Ta3Sc on amorphous HfO2 by ML-r2SCAN meta-GGA (remark: a learned potential made the glass; this method failed a lab check) → gate electrode EWF 3.48 eV
YAg$_4$Au (space group #216) by ML-r2SCAN meta-GGA → bulk modulus B 103 GPa
Ra$_3$Bi$_4$O$_{12}$ (space group #65) by ML-r2SCAN meta-GGA → intrinsic resistivity at 300 K 40.6 μΩ-cm
Ca2LaNi9 (space group R-3m) by ML-r2SCAN meta-GGA → bulk modulus B 120 GPa
xenon(100) [Fm-3m]/LaAsTe(101) [Pnma] interface by ML-r²SCAN+rVV10 with HSE06 band edges → valence-band offset (Xe minus LaAsTe) -4.25 eV
LaMg$_{16}$Al$_{12}$ (100) (space group #217) by ML-r2SCAN meta-GGA → specific surface energy 0.80 J/m²
LaScZn$_4$Co$_6$Ru$_2$ (space group #191) by ML-r2SCAN meta-GGA → plasma frequency 3.24 eV
Hf$_4$AlC$_3$ (10-10) (space group #194) by an ML model of the study of adsorption in HSE06+D4 (starting from r²SCAN's structures) → ΔE$_{ads}$(CO) at the HSE06-D4 level -2.25 eV
Zr$_2$SiAs (space group #63) by ML-r2SCAN meta-GGA → bulk modulus B 130 GPa
silicon boron aluminum germanium oxide glass (B/(Si+B+Al+Ge) = 0.33, Al/(Si+B+Al+Ge) = 0.18, Ge/(Si+B+Al+Ge) = 0.07) by ML-r2SCAN meta-GGA (remark: a learned potential made the glass) → DC dielectric constant 4.23
HgMoTe$_2$ (space group #194) by ML-r²SCAN+rVV10 → κ$_L$ (avg., isotopically pure, 300 K, r2SCAN-BTE) 4.3 W/mK
Ca3TiRhAs6 (space group C2/c) by ML-r2SCAN meta-GGA (remark: without LO-TO splitting) → maximum zone-center phonon frequency (no LO-TO splitting) 274 cm-1